These calculated values have been blurred a little, so none is exact.

[approximate PBE0] The E(0/2-) - E_VBM for a defect pair of a Ti-for-Hf substitution and H at an interstitial site (Ti_Hf–Hᵢ) in monoclinic hafnium oxide is about 4.7 eV.
If approximate r2SCAN with HSE06 band edges is used for the La₃S₄–3C-SiC(110) interface (remark: this method failed its lab check), the resulting hole barrier height is about 1.47 eV.
Approximate r2SCAN+rVV10 with HSE06 band edges | the In2Se3-tet/PbBi₂Te₄ vdW heterojunction | CBO (In₂Se₃-tet − PbBi₂Te₄) | about 1.29 eV
The mean segregation energy ΔE_seg per point defect obtained with approximate r2SCAN for a Σ = 11 (113) CSL boundary in cobalt (2-fold simulation cell) with Si in place of the tightly packed Co atom and N inserted in void 1 is about -0.51 eV.
Method: approximate r2SCAN+rVV10 with HSE06 band edges; property: hole barrier height; structure: the SrHg(100) (Pm-3m)/CaB₂O₄(101) (Pbcn) interface (remark: this method failed a lab check: a barrier's change between two metals on one substrate); value: about 5.37 eV.
The entry for substitutional Bi on the Ge site at the GaAs/Ge(110) interface (1.46×10¹⁴ atoms/cm²) records the approximate r2SCAN energy change on moving the impurity from the main interface site to a substitutional site in the first germanium atomic layer as 0.01 eV.
When Al on Si's site next to C on O's site in alpha-quartz SiO2 (P3221) (remark: Al_Si–C_O(-1) is lower with its parts further apart; Al_Si–C_O(-3) has rearranged away from the named sites; Al_Si–C_O(-3) may not be converged) is treated with approximate r2SCAN, the E(1-/3-) - E_VBM is 4.99 eV.
[approximate r2SCAN with HSE06 band edges] The electron barrier height for the Ta₂C–6H-SiC(000-1) interface (remark: this method failed its lab check) is about 0.45 eV.
For reference, the approximate HSE06 binding energy (neutral pair from neutral constituents, > 0 is attractive) for a defect pair of a C-for-O substitution and a Si-for-Hf substitution (C_O–Si_Hf) in ferroelectric orthorhombic hafnium oxide is 2.31 eV.
The acceptor ionization energy (0/1-) for a defect pair of a C-for-O substitution and a F-for-O substitution (C_O–F_O) in alpha-alumina (remark: C_O–F_O(-1) has rearranged away from the named sites), according to approximate r2SCAN, is 3.96 eV.
[approximate HSE06] The binding energy (Fermi level in the middle of the gap, > 0 is attractive) for a defect pair of a C-for-Si substitution and O at an interstitial site (C_Si–Oᵢ) in beta-silicon nitride (remark: C_Si–O_i can rearrange into a lower defect; the host may rearrange around O_i(-2)) is about 1.42 eV.
Within approximate HSE06 + SOC, the VBO (In₀.₅Al₀.₃₁₂₅Ga₀.₁₈₇₅As − InP) for In0.5Al0.3125Ga0.1875As/InP on InP(001) comes to 0.25 eV.
Using approximate r2SCAN+rVV10 with HSE06 band edges, we find that the VBO (KLaS₂ − InGaAs₂) for the KLaS₂(10-14) (R-3m)/InGaAs₂(100) (P-4m2) [zincblende (110)] heterojunction is -2.58 eV.
The binding energy (neutral pair from neutral constituents, > 0 is attractive) that approximate HSE06 assigns to a defect pair of Ge on a lattice site and In on a lattice site (Ge_Si–In_Si) in silicon (remark: Ge_Si–In_Si(0) may not be converged) is about 0.07 eV.
